Calculated results with some random noise added

approximate HSE06 run on alpha-alumina, Al vacancy next to a Zn atom occupying an Al lattice site (remark: Zn_Al–v_Al can rearrange into a lower defect) finished: transition level above valence band (-2/-3) = 1.68 eV